Please note that all values here are machine-learned estimates of the indicated method's results, not actual calculations or measurements. Some random noise has been added.

Next is Bi occupying one Si site sitting between the Ti2Pd (relaxed from COD 1522585) film and the Si(110) surface (remark: an idealized interface), where estimated r2SCAN puts the interface segregation energy at -1.7 eV.
In this work, the bulk-to-interface segregation energy for an interface between PtGe and Si(111) containing a single Na interstitial (remark: an idealized interface) at the estimated r2SCAN level is about -1.8 eV.
For the complex binding energy (sum of the two neutral formation energies minus that of the neutral pair) for SiGe (F-43m) containing an extra Fe atom between lattice sites and a single Pt atom replacing Ge as nearest neighbours, the estimated HSE06 value is 1.3 eV.
For the work of adhesion (energy per area to part the interface into relaxed surfaces, leaving the impurity where the energy is lower) for Co(0001) on baddeleyite-type ZrO2(-111) with a sheet density of 1.4e15 Cr atoms per cm² trapped beneath the film (remark: this method failed a lab check: a work of adhesion's change between two substrates), the estimated r2SCAN+rVV10 value is 1.87 J/m2.
Next is interstitial Cl bound to a single Zn2V defect in silicon, where estimated HSE06 puts the trapping energy (energy released when the neutral cluster binds one more neutral interstitial) at 5.06 eV.
Applied to an interface holding 4.5 O atoms per square nanometre between TiN(001) and Hf-ended SrHfO3(101) (orthorhombic perovskite structure) (remark: this method failed a lab check: a work of adhesion's change between two substrates), estimated r2SCAN+rVV10 gives the work of adhesion (energy per area to part the interface into relaxed surfaces, leaving the impurity where the energy is lower) as 1.3 J/m2.
Question: For Ga(010) deposited over an amount of B equivalent to 0.38 ML on SiC(11-20) (4H structure) (remark: not checked against measurements), what is the relaxed work of separation in estimated r2SCAN? Answer: about 2.4 J/m2.
Density functional theory with estimated HSE06 puts the defect-pair binding energy for an interstitial Cu atom adjacent to an extra Ru atom between lattice sites in α-Al2O3 (remark: all defects neutral) at -0.40 eV.
[estimated r2SCAN] The work of separation (relaxed separated slabs minus the joined interface, per unit area, with the impurity on its preferred side) for the Ir(001)-on-Na2O(111) (antifluorite structure) interface carrying 5.8 atoms/nm² of S (remark: not checked against measurements) is 0.4 J/m2.
In estimated r2SCAN, the bulk-to-interface segregation energy associated with substitutional Be on the Si site at the junction of W (bcc) and Si(001) (remark: an idealized interface) is about -2.3 eV.
Checked the estimated HSE06 neutral binding energy (referenced to the two isolated neutral defects, positive if pairing is favoured) for a single Nb interstitial and one O atom in an interstitial position on neighbouring sites in SiGe, ordered as zinc blende (the real alloy is random) and got about 0.58 eV.
Modelling the H_i defect added to a vacant site bordered by one Sn in substitutional positions in Si (remark: all defects neutral) with estimated HSE06, one finds that the interstitial trapping energy is about 1.78 eV.
Method: estimated r2SCAN; property: segregation energy (dopant energy at the best interface site minus that inside the semiconductor); structure: Be substituting for Si at the TiAl/Si(111) interface (remark: an idealized interface); value: about -1.63 eV.
[estimated r2SCAN+rVV10] The relaxed work of separation for the interface between Nb(110) and BaO-ended BaTiO3(001) (cubic perovskite structure) containing 9.5e14 atoms/cm² of Cl (remark: this method failed a lab check: a work of adhesion's change between two substrates) is 0.7 J/m2.
Density functional theory with estimated HSE06 puts the neutral-pair binding energy (positive when the pair is more stable than its separate neutral parts) for a pair of adjacent defects in cuprite Cu2O comprising one Pd atom in an interstitial position and Te on the O sublattice at about 0.7 eV.
The interstitial-to-cluster binding energy obtained with estimated HSE06 for the defect in Ge (Fd-3m) made by adding the Fe interstitial to a vacant site bordered by two P in substitutional positions (remark: all defects neutral) is 4.0 eV.
Estimated HSE06 | the first-neighbour pair formed by the Fe interstitial and substitutional Au on the W site in bulk 2H-WSe2 | neutral-state binding energy | 2.0 eV
